{"formula": "orthorhombic BaAgScSe3", "sg": "Pnma", "xc": "ML-r2SCAN+rVV10", "SOC-corrected cohesive energy [eV atom⁻¹]": 4.58}
{"formula": "orthorhombic Ba6Sr3In8Te3P3", "sg": "Immm", "xc": "ML-r2SCAN+rVV10", "E_form (SOC) [eV atom⁻¹]": -1.08}
{"formula": "triclinic RbAsClF3", "sg": "P-1", "xc": "ML-r2SCAN meta-GGA", "DOS effective mass md* of the conduction band [m_0]": 4.4}
{"formula": "trigonal LaY2", "sg": "P-3m1", "xc": "ML-r2SCAN meta-GGA", "bandwidth of hyperbolic dispersion [eV]": 0.000}
{"formula": "tetragonal SrCaHg2Te4", "sg": "P-4m2", "xc": "ML-r2SCAN+rVV10", "phonon cut-off frequency ν_max [1/cm]": 209}
{"formula": "orthorhombic SrCuYS3", "sg": "Cmcm", "case": "temp. 300 K", "xc": "ML-r2SCAN meta-GGA", "wave-like tunneling share of κL in percent": 7.7}
{"formula": "monoclinic PdZn", "sg": "C2/m", "xc": "ML-r2SCAN meta-GGA", "optical dielectric constant (imaginary part, 633 nm)": 12.8}
{"formula": "tetragonal BaTi2Nb2O6", "sg": "I4/mmm", "xc": "ML-r2SCAN meta-GGA", "D(EF) [per eV per atom]": 0.191}